Output of a DFT surrogate for possibly hypothetical materials:

Sn2O(CN2) in Pccn, antisite N on the O sublattice by ML-r²SCAN with HSE06 band edges (remark: further charges may be stable) -> charge-state transition level (0/-1) referenced to the VBM 0.04 eV
PtCoAl in F-43m, (100) facet by ML-r²SCAN -> surface energy σ 1.82 J/m²
Ca3Ga6Si2Ni8Ag2 in C2/m by ML-r²SCAN -> plasma frequency 4.01 eV
P4/mbm YB4(100)/P2_1/c Mg3Bi14(001) junction by ML-r²SCAN+rVV10 (remark: this method failed a lab check) -> separation work 1.78 J/m²
C4H4N8O2 in P2_1/c, (001) facet by an ML model of the study of adsorption in HSE06+D4 (starting from r²SCAN+rVV10's structures) -> E_ads of CO (HSE06+D4) -0.17 eV
ZnAl3P3Se in Pmn2_1 by ML-HSEsol -> ε_s 9.4
HfC in Fm-3m by ML-GGA-PBEsol -> electrical resistivity at 300 K 12.7 micro-ohm cm
glassy Hf–B–C (27 at.% Hf, 49 at.% B and 24 at.% C, ρ = 1.436 g/cm³) by ML-r²SCAN (remark: a learned potential made the glass) -> zero-frequency dielectric constant 13.6
YCo2RhB2 in Cmmm by ML-r²SCAN -> estimated E_g 0.00 eV
Li4BiPdO6 in P-1 by ML-r²SCAN -> average linear thermal expansion coefficient at 300 K 18.5 ppm/K
glassy Sc0.39Si0.4Mg0.21Ox by ML-r²SCAN+rVV10 (remark: a learned potential made the glass) -> Young modulus 103 GPa
glassy Ge–As–Te–S (17 at.% Ge, 3 at.% As, 37 at.% Te and 43 at.% S) by ML-r²SCAN+D3 (remark: a learned potential made the glass) -> estimated band gap excluding tail states 1.40 eV
ScV4N5 in I4/m by ML-GGA-PBEsol -> electrical resistivity at 300 K 55 micro-ohm cm
Immm K2PtS2(011)/Fm-3m MgO(100) interface by ML-r²SCAN+rVV10 with HSE06 band edges -> valence band lineup (K2PtS2 measured from MgO) 2.13 eV
Hf2BeGe3Se in P4/nmm by ML-r²SCAN -> estimated E_g 0.00 eV
Ti4SnN5 in I4/mmm, neutral N vacancy defect, N-rich by ML-r²SCAN -> E_f 1.30 eV
Y2IrAgMg4 in Amm2 by ML-r²SCAN -> modulus of rigidity (G) 27.3 GPa
Ag2MgGeSe4 in I-4, C substituting for Ge by an ML model of the study of a defect (r²SCAN+rVV10, against HSE06's band edges) (remark: further charges may be stable) -> defect formation energy at mid-gap under the most favorable growth conditions 2.44 eV
HfMgTi3Ir4 in Pmmm, (001) facet by ML-r²SCAN -> work function Φ 3.63 eV
SiAs4Se2S6 in F-43m, (100) facet by ML-r²SCAN+rVV10 -> ionization energy 5.57 eV
Fm-3m Ag(110)/Ima2 Sr2In2O5(100) junction, coincidence cell 2 by ML-r²SCAN+rVV10 (remark: this method failed a lab check) -> separation work 1.67 J/m²
monolayer MoSi2N4 on Td-MoTe2 by ML-r²SCAN+rVV10 with HSE06 band edges (remark: this method failed a lab check) -> electron barrier height 1.03 eV
amorphous Fe66W18Al16 oxide by ML-r²SCAN+rVV10 (remark: a learned potential made the glass) -> ρ 5.24 g/cc
BaAl2O(BO3)2 in R32, Si substituting for B by ML-DD-RSH-CAM (remark: further charges may be stable) -> charge-state transition level (0/-1) referenced to the VBM 6.91 eV